According to ML-r²SCAN, a V(Ni)^0 center in BNiAs4 (P4/mmm) (Ni-rich chemical potentials) has a formation energy of 1.73 eV. According to ML-r²SCAN, a V(N)^0 center in UZr2N4 (Cmcm) (N-rich chemical potentials) has a formation energy of 3.28 eV. According to ML-r²SCAN, a V(Ru)^0 center in Y2RuCu (P4/mmm) (Ru-rich chemical potentials) has a formation energy of 1.06 eV. At the ML-r²SCAN level, a V(Ni)^0 center in CaNi2Ge (P63/mmc) (Ni-rich chemical potentials) shows a formation energy of 0.63 eV. At the ML-r²SCAN level, a V(Mo)^0 center in ZrMoGe (Pnma) (Mo-rich chemical potentials) shows a formation energy of 1.81 eV. At the ML-r²SCAN+rVV10 level, a V(Al)^0 center in GdLu2Al3Ga2O12 (C2) (Al-rich chemical potentials) shows a formation energy of 12.52 eV. According to ML-r²SCAN, a V(Ga)^0 center in Ga2CuO4 (I4/mmm) (Ga-rich chemical potentials) has a formation energy of 6.96 eV. According to ML-r²SCAN, a V(O)^0 center in Lu2Zn4ZrO4Se5 (C222) (O-rich chemical potentials) has a formation energy of 6.58 eV. At the ML-r²SCAN level, a V(W)^0 center in K3WF8 (Cmc21) (W-rich chemical potentials) shows a formation energy of 7.80 eV. According to ML-r²SCAN, a V(Cs)^0 center in Cs2GeP2 (Ibam) (Cs-rich chemical potentials) has a formation energy of 2.25 eV. At the ML-r²SCAN level, a V(S)^0 center in Ba2CrIn2S3O5 (Cc) (S-rich chemical potentials) shows a formation energy of 1.29 eV. According to ML-r²SCAN, a neutral Cu vacancy in Mg2PtCu3 (R-3m) (Cu-rich) has a formation energy of 1.24 eV.